ML estimates for possibly hypothetical materials

ML-HSE predicts that Rb3MgTl9VBr16 (space group Cm, No. 8) has a predicted band gap of 2.98 eV. ML-r²SCAN predicts that Hf3MoN5 (space group Pmc21, No. 26) has a formation energy per atom of -1.54 eV per atom. ML-r²SCAN gives TaLa on top of HfO2 (remark: a learned potential made the glass; this method failed a lab check) an effective work function of 3.30 eV. ML-r2SCAN with HSE06 band edges predicts that nickel incorporated on the germanium sublattice in eulytite-type Bi4Ge3O12 (remark: further charges may be stable) has a charge-state transition level (+/0) referenced to the VBM of 0.70 eV. ML-r2SCAN with hybrid band edges predicts that a film of LaxLu1−xO2 (x = 0.6) on SiGe (remark: a learned potential made the glass; this method failed a lab check) has a conduction band discontinuity ΔE_c (positive if higher in La0.6Lu0.4O2) of 2.34 eV. ML-r²SCAN predicts that the (100) facet of Sm5Ir3 (space group P4/ncc, No. 130) has a surface energy σ of 1.16 J m-2. ML-r2SCAN+rVV10 gives bilayer TaCl2 (remark: this method failed a lab check) a reversible work of separation per unit interface area of 0.241 J m-2. ML-r²SCAN predicts that Sr2PdGe (space group Amm2) has an ω_p of 2.82 eV. an ML model of a dielectric-dependent hybrid+SOC predicts that the junction between SrHfxTi1−xO3 (x = 0.5) and KTaO3, (001) orientation, at the in-plane lattice constant of PrScO3 (remark: this method failed a lab check) has a conduction band discontinuity ΔE_c (positive if higher in KTaO3) of -0.88 eV. ML-r²SCAN gives beta-HfF4 a compression modulus of 117 GPa. ML-r²SCAN predicts that the (110) surface of Ru4BiAs3 (space group Pmn21) has a surface energy σ of 1.13 J m-2. ML-r2SCAN with HSE06 band edges predicts that barium incorporated on the scandium sublattice in ScNbO4 (space group Pnc2, No. 30) (under the most favorable growth conditions for the defect) (remark: further charges may be stable) has a midgap formation energy of 2.91 eV. ML-r2SCAN+rVV10 gives Cs10Ge4Te3 (space group P1, No. 1) a modulus of rigidity of 4.82 GPa. ML-r2SCAN+rVV10 predicts that Im-3m Cs(100) on P213 CoSi(100) (remark: this method failed a lab check) has a work of separation (WoS) of 1.01 J m-2. an ML model of the study of adsorption in HSE06 (starting from r2SCAN's structures) gives the (131) facet of MgPt4Ga (space group Cmmm, No. 65) a NH3 adsorption energy (HSE06) of -1.00 eV. ML-r2SCAN with hybrid band edges gives amorphous Si0.9Nb0.1O2.05 on Si (remark: a learned potential made the glass; this method failed a lab check) a conduction band discontinuity ΔE_c (positive if higher in Si0.9Nb0.1O2.05) of 2.14 eV. ML-r2SCAN with HSE06 band edges gives F on O's site in K2W2O7 (space group P-1) (remark: further charges may be stable) a charge-state transition level (+/0) referenced to the VBM of 3.74 eV. ML-r²SCAN predicts that glassy WTiP (atomic ratio W:Ti:P = 32:10:58) (remark: a learned potential made the glass; the modulus is about 15% above a fully relaxed glass's) has a tensile modulus of 158 GPa. ML-r2SCAN+rVV10 with HSE06 band edges gives a chalcopyrite AgAlTe2 (110)/tetragonal CuAlSe2 (101) heterostructure a valence band discontinuity ΔE_v (positive if higher in AgAlTe2) of 0.18 eV. ML-r2SCAN with HSE06's shift predicts that amorphous B83Si17 oxynitride with 12% N (remark: a learned potential made the glass; this method failed a lab check) has a predicted optical band gap (Tauc) of 6.06 eV. ML-r²SCAN gives glassy Bi35.2Ga4.8O60 (remark: a learned potential made the glass) a static k value of 24.3. ML-r2SCAN+rVV10 gives Fr2HfICl5 (space group I4mm) a m_h* of 1.72 m₀. ML-r2SCAN+rVV10 gives Sc3FeTe2 (space group I4/mmm, No. 139) a modulus of rigidity of 35.9 GPa. an ML model of a learned potential predicts that glassy Si–Sr–Al–O–N (23.6 at.% Si, 11.2 at.% Sr, 5.2 at.% Al, 48.1 at.% O and 12 at.% N) has a mass density ρ_m of 3.19 g cm⁻³. ML-r2SCAN+rVV10 with HSE06 band edges gives a trigonal CaI2 (0001)/α-SrTa2O6 (101) heterostructure a valence band discontinuity ΔE_v (positive if higher in CaI2) of -0.21 eV. ML-r2SCAN+rVV10 gives BaZn2GeSe3S (space group P1, No. 1) a CBM effective mass of 0.52 m₀. ML-r²SCAN gives the (021) facet of Zn2PbS2 (space group Ibam, No. 72) a surface energy σ of 0.33 J m-2. ML-GGA-PBEsol predicts that the (11-22) facet of Cr5Ag3N (space group P63/mcm, No. 193) has a surface energy σ of 1.69 J m-2. ML-r2SCAN with HSE06 band edges gives Au2Ga on an AlGaN2 (10-10) substrate (remark: this method failed a lab check) a barrier height Φ_Bn of 1.83 eV. ML-r²SCAN predicts that glassy SiS (atomic ratio Si:S = 35:65) (remark: a learned potential made the glass) has a static k value of 4.82. ML-r2SCAN+rVV10 predicts that Pnma Pt3Ge2(101) on P-4m2 AlInP2(100) [zincblende (110)] (remark: this method failed a lab check) has a work of separation (WoS) of 1.82 J m-2. ML-r²SCAN predicts that Nb2Rh5Zn (space group I4/mmm, No. 139) has an ω_p of 3.87 eV.